Machine-learning estimates, not calculations

Crystal, Symmetry, System, Functional, Migration barrier [eV]
cubic SiC, "F-43m, No. 216", "diffusion of Si-site Cd via Si vacancies, 3C, charge state -2", ML-predicted r2SCAN, 4.33